Estimates, from a fitted model

# ML-estimated volume per atom [Å³/atom]; ML-estimated bulk modulus [GPa]; ML-estimated melting point [K]; ML-estimated modulus of rigidity [GPa]; ML-estimated coefficient of thermal conductivity [W/(m K)]
AlRuC0.6O3.4 | 10.30 151 1480 75 5.5
PrBi2WClO7 | 15.48 77 1405 37.7 1.04
orthorhombic Ge2Ru (Pmmn, No. 59) | 15.33 171 1492 93 6.0
KH5P6Cl2O6 | 15.77 14.3 446 8.9 1.73
K4FeCoSb2F19 | 15.40 30.2 777 14.3 1.22
RbBaF3 | 22.0 38.0 1299 17.4 1.89
TlVH2O3 | 12.39 36.3 836 19.9 1.52
SiInP3O11 | 12.87 52 1281 39.7 2.69